Machine-learning estimates, not calculations

cubic ScSe(100) covered by B2 VTc(110) by estimated r2SCAN+rVV10 → work of separation per unit area 2.1 J/m2
cubic NaCl(100) covered by orthorhombic SrNbO$_3$(101) by estimated r2SCAN+rVV10 (remark: this method failed a lab check: work of separation) → work of separation per unit area 1.1 J/m2
hexagonal MoC(10$\bar{1}$0) covered by α2-Ti$_3$Al(0001) by estimated r2SCAN+rVV10 → work of separation per unit area 5.6 J/m2
I41/amd Mo2N(001) on I4/mmm MoSi2(001) by estimated r2SCAN+rVV10 → work of separation per unit area 3.3 J/m2
orthorhombic TiSi(110) covered by tetragonal Mo$_5$Ge$_3$(100) by estimated r2SCAN+rVV10 → work of separation per unit area 2.6 J/m2
I4/mmm Pt2Si(112) on Immm Nb3B4(001) by estimated r2SCAN+rVV10 → work of separation per unit area 3.8 J/m2
orthorhombic PbBr$_2$(001) covered by monoclinic In$_6$S$_7$(001) by estimated r2SCAN+rVV10 → work of separation per unit area 0.3 J/m2
Co(0001) on a ReO$_3$(110) substrate by estimated r2SCAN+rVV10 (remark: this method has passed no lab check, and failed one on pairs that react) → interface separation energy 1.5 J/m2
hexagonal YGa$_2$(10$\bar{1}$1) covered by MoSi2-type TaNi$_2$(110) by estimated r2SCAN+rVV10 → work of separation per unit area 3.1 J/m2
B2 TiRe(110) covered by tetragonal TaAs(001) by estimated r2SCAN+rVV10 → work of separation per unit area 5 J/m2
Au(111) on a MoSi-terminated Mo$_3$Si(001) substrate by estimated r2SCAN+rVV10 (remark: this method has passed no lab check, and failed one on pairs that react) → interface separation energy 2.9 J/m2
zircon-type ZrSiO$_4$(100) covered by tetragonal TaP(101) by estimated r2SCAN+rVV10 (remark: this method failed a lab check: work of separation) → work of separation per unit area 1.5 J/m2
orthorhombic Li$_2$PdO$_2$(001) covered by orthorhombic CaH$_2$(011) by estimated r2SCAN+rVV10 → work of separation per unit area 1 J/m2
cubic CuI(110) covered by orthorhombic Gd$_3$NbO$_7$(100) by estimated r2SCAN+rVV10 → work of separation per unit area 0.8 J/m2
β-Ba$_2$TiO$_4$(001) covered by cubic TiRu(100) by estimated r2SCAN+rVV10 (remark: this method failed a lab check: work of separation) → work of separation per unit area 1.3 J/m2
α-CdP$_2$(010) covered by hexagonal Nb$_3$Se$_4$(10$\bar{1}$0) by estimated r2SCAN+rVV10 (remark: this method failed a lab check: work of separation) → work of separation per unit area 1.2 J/m2
cubic KCl(100) covered by orthorhombic Ag$_2$BaSnS$_4$(001) by estimated r2SCAN+rVV10 → work of separation per unit area 0.2 J/m2
trigonal La$_2$O$_2$S(01$\bar{1}$1) covered by γ′-Cu$_3$Al(001) by estimated r2SCAN+rVV10 (remark: this method failed a lab check: work of separation) → work of separation per unit area 0.9 J/m2
tetragonal CdZnTe$_2$(001) [zincblende (100)] covered by WC-type MoP(10$\bar{1}$0) by estimated r2SCAN+rVV10 (remark: this method failed a lab check: work of separation) → work of separation per unit area 0.7 J/m2
Ce(001) on a N-terminated MoN(11$\bar{2}$0) substrate by estimated r2SCAN+rVV10 (remark: this method has passed no lab check, and failed one on pairs that react) → interface separation energy 3.5 J/m2
rock-salt InTe(110) covered by hexagonal Ti$_5$Si$_3$(10$\bar{1}$0) by estimated r2SCAN+rVV10 → work of separation per unit area 2.2 J/m2
hexagonal C(0001) covered by orthorhombic LaRh(111) by estimated r2SCAN+rVV10 → work of separation per unit area 0.6 J/m2
palmierite-type Ba$_3$P$_2$O$_8$(0001) covered by rock-salt TbAs(100) by estimated r2SCAN+rVV10 (remark: this method failed a lab check: work of separation) → work of separation per unit area 0.4 J/m2
Im-3m Nb(100) on Cmcm TiSi2(010) by estimated r2SCAN+rVV10 → work of separation per unit area 4.5 J/m2
rhombohedral BaSiF$_6$(11$\bar{2}$0) covered by hexagonal Zr(0001) by estimated r2SCAN+rVV10 (remark: this method failed a lab check: work of separation) → work of separation per unit area 0.8 J/m2
bcc Cr(100) covered by hexagonal Ta$_2$GaC(0001) by estimated r2SCAN+rVV10 → work of separation per unit area 4 J/m2
half-Heusler YNiSb(110) covered by rhombohedral Fe$_2$O$_3$(10$\bar{1}$1) by estimated r2SCAN+rVV10 → work of separation per unit area 2.3 J/m2
orthorhombic Ru$_5$Si$_3$(100) covered by cubic YPt$_3$(111) by estimated r2SCAN+rVV10 → work of separation per unit area 4 J/m2
orthorhombic Ba$_2$ZnBi$_2$(110) covered by rhombohedral Ba$_2$NF(01$\bar{1}$2) by estimated r2SCAN+rVV10 → work of separation per unit area 0.7 J/m2
F-43m AlAs(110) on I4/mmm Cs2HgO2(110) by estimated r2SCAN+rVV10 → work of separation per unit area 0.5 J/m2
cubic BaMoO$_3$(111) covered by fcc Co(111) by estimated r2SCAN+rVV10 → work of separation per unit area 3.1 J/m2
hexagonal Ru(10$\bar{1}$1) covered by bcc Ta(100) by estimated r2SCAN+rVV10 → work of separation per unit area 5.4 J/m2